Rough figures, taken from calculations and perturbed at random

crystal	symmetry	system	functional	result
HfZrO4	Pc	C on O's site next to Y on Zr's site, an ordered alloy	approximate HSE	pairing energy for C$_{\mathrm{O}}$ (q = -2) + Y$_{\mathrm{Zr}}$ (q = -1) ⇌ (C$_{\mathrm{O}}$–Y$_{\mathrm{Zr}}$) (q = -3) (energy released on pairing) -1.08 eV
wurtzite AlN	P63mc	B on Al's site next to Si on Al's site	approximate HSE	pairing energy for B$_{\mathrm{Al}}$ (q = 0) + Si$_{\mathrm{Al}}$ (q = -1) ⇌ (B$_{\mathrm{Al}}$–Si$_{\mathrm{Al}}$) (q = -1) (energy released on pairing) 0.78 eV